| Formula | Space group | System | Method | Remark | Result |
|---|---|---|---|---|---|
| Sb(01-12)/monolayer PtS₂ contact | - | - | ML-r²SCAN+rVV10 | - | unrelaxed work of adhesion 0.4 J m⁻² |
| La₆Gd₃Ag₃P₆O₇ | P1 | (0 0 1)-oriented surface | ML-r²SCAN+U | - | valence band maximum below the vacuum level 3.4 eV |
| Fm-3m Ar(111) on Pmc21 AlGaN2(100) [wurtzite (11-20)] | - | - | ML-r²SCAN+rVV10 | this method failed a lab check | interfacial work of separation 0.2 J m⁻² |
| Li2Hf21W3N32 | C2 | - | ML-r2SCAN meta-GGA | - | electrical resistivity at 300 K 110 micro-ohm cm |